Learned estimates of DFT results for real and hypothetical materials

With ML-r²SCAN, we obtain for CaCu2Sn2 [C2/m] an interband ε2 (1.25 eV) of 12.